crystal	space group	functional	work function [eV]
orthorhombic La4Hf4MgGa3(010) surface	Pnn2, no. 34	ML-RPBE	2.64
orthorhombic Tm3Pd3Pt2(112) surface	Immm, no. 71	ML-r2SCAN	3.74